Output of a DFT surrogate for possibly hypothetical materials.

compound; space group; system; functional; remark; result
CaZrO3/NaxAg1−xTaO3 (x = 0.5) interface, strained to NdGaO3 (001); -; -; an ML model of a dielectric-dependent hybrid + spin-orbit coupling; this method failed a lab check; Ev(CaZrO3) - Ev(Na0.5Ag0.5TaO3) -0.96 eV
trigonal PdTe2 (0001) deposited on trigonal MgCl2 (0001); -; -; ML-r²SCAN+rVV10 with HSE06 band edges; this method failed a lab check; n-SBH 2.72 eV
non-crystalline SnO2-MgO-In2O3 (30.8 mol% MgO and 2.6 mol% In2O3, balance SnO2); -; -; ML-r²SCAN+rVV10; a learned potential made the glass; energy of formation from the elements -2.03 eV atom⁻¹
niobium hemicarbide (Nb2C); P-3m1; (01-11) surface plane; ML-DFT (r2SCAN); -; r²SCAN ΔE_ads(Cl) -2.89 eV